Crystal; Symmetry; Theory; Mean interband ε2 from 800 to 2500 nm
Ta3Ti3O; Fd-3m; ML-r²SCAN; 51.5
NaPtGe₂As; I4mm; ML-r²SCAN; 28.1
ScCo₂IrB; P4/mmm; ML-r²SCAN; 23.3
InNi₂Au₅; Immm; ML-r²SCAN; 40.3
Al₄InRu₃Au₄; Cmcm; ML-r²SCAN; 30.6
LaZn₂CuPt; P1; ML-r²SCAN; 49.3
Ni4Al3Ga; P4/mmm; ML-r²SCAN; 3.0
ScZrNiIr; F-43m; ML-r²SCAN; 41.2
Nb4W3S; Pmmm; ML-r²SCAN; 53.2
Sc₄AuBi₂; R3̄m; ML-r2SCAN+rVV10; 23.0
Sr₂RhZn; R3m; ML-r2SCAN+rVV10; 18.5
CaSrAuIn; P4mm; ML-r²SCAN; 26.2
Cu₄Al; Fmmm; ML-r²SCAN; 17.4
WAu₂Zn₈; C2/m; ML-r²SCAN; 38.9
Sc₄BiP₂; Cmcm; ML-r²SCAN; 16.5
Sr₃Mg₇NbGe₉; Amm2; ML-r²SCAN; 18.3